{"compound": "TaSi2(10-11) on CaF2(111)", "method": "ML-r2SCAN+rVV10", "remark": "this method failed a lab check", "work of separation [J/m²]": 0.54}
{"compound": "Cs(110) on CoGe2(111)", "method": "ML-r2SCAN+rVV10", "remark": "this method failed a lab check", "work of separation [J/m²]": 1.04}
{"compound": "P63/mmc Hf2S(0001) on P63/mmc Pr(0001)", "method": "ML-r2SCAN+rVV10", "remark": "this method failed a lab check", "work of separation [J/m²]": 2.96}
{"compound": "Ti2AlC(0001) on Sr4As2O(001)", "method": "ML-r2SCAN+rVV10", "remark": "this method failed a lab check", "work of separation [J/m²]": 1.47}